Machine-learning estimates, not calculations

wurtzite AlN in P63mc, C_N-Mn_Al complex | surrogate HSE06 (remark: shallow levels aren't counted) | E(0/-1) − E_VBM 2.3 eV
Hf0.5Zr0.5O2 in hafnia's polar orthorhombic form, with Hf and Zr in alternate (001) planes, lanthanum replacing a zirconium atom paired with tantalum substituting for zirconium | ML-HSE06 (remark: shallow levels aren't counted) | ε(-1/-2) − E_V 5.23 eV
α-Al2O3, single Fe atom replacing Al immediately neighbouring the La-on-Al substitution | ML-estimated HSE06 (remark: shallow levels aren't counted) | location of ε(0/-1) above the valence band edge 4.3 eV
monoclinic ZrO2 in P21/c, vacancy on the Zr site beside N on the O site | surrogate HSE06 (remark: shallow levels aren't counted) | (+1/0) level measured from the valence band maximum 2.49 eV
zircon, ZrSiO4, Sc occupying one Zr site with an extra C atom between lattice sites as its nearest neighbour | ML-estimated HSE06 (remark: shallow levels aren't counted) | +3/+1 ionization level above the VBM 3.07 eV
diamond cubic Si in Fd-3m, substitutional lanthanum on the silicon sublattice next to selenium replacing a silicon atom | estimated HSE06 (remark: shallow levels aren't counted) | energy of the +1/0 transition above the valence band top 0.96 eV
m-HfO2, B at a site normally held by Hf paired with a single Lu atom replacing Hf at nearest-neighbour distance | ML-HSE06 (remark: shallow levels aren't counted) | 0/-2 level relative to the VBM 1.36 eV
B4 ZnO, Li atom at an interstitial site beside C replacing an O atom | ML-predicted HSE06 (remark: shallow levels aren't counted) | ε(+1/0) referenced to the valence band edge 1.41 eV
α-quartz SiO2, Hf on Si's site next to Zn on Si's site | surrogate HSE06 (remark: shallow levels aren't counted) | thermodynamic charge transition level (0/-1) from the valence band 2.35 eV
fluorite CeO2, cerium atom at an interstitial site beside indium replacing a cerium atom | estimated HSE06 (remark: shallow levels aren't counted) | ε(+2/+1) − E_V 3.11 eV
4H-SiC in P63mc, P on C's site next to a vacancy of C | ML-HSE06 (remark: shallow levels aren't counted) | +1/0 level, VBM-referenced 2.06 eV
rhombohedral perovskite LaAlO3, nearest-neighbor pair of a V_La vacancy and a vacancy on the Al site | surrogate HSE06 (remark: shallow levels aren't counted) | -2/-3 level relative to the VBM 1.22 eV
hexagonal La2O3 in P-3m1, W_La-N_i complex | ML-HSE06 (remark: shallow levels aren't counted) | transition level above valence band (+2/+1) 2.94 eV
bixbyite In2O3, complex of the Si_O substitutional defect and the Ag_In substitutional defect at nearest-neighbour separation | ML-estimated HSE06 (remark: shallow levels aren't counted) | energy of the +2/0 transition above the valence band top 2.54 eV
periclase (MgO), B on the Mg sublattice as a nearest neighbour of one Sr atom in place of a host Mg atom | estimated HSE06 (remark: shallow levels aren't counted) | transition level above valence band (+1/0) 5.78 eV
beta-Si3N4 in P63/m, Ge_Si-In_Si complex | estimated HSE06 (remark: shallow levels aren't counted) | 0/-1 level relative to the VBM 0.51 eV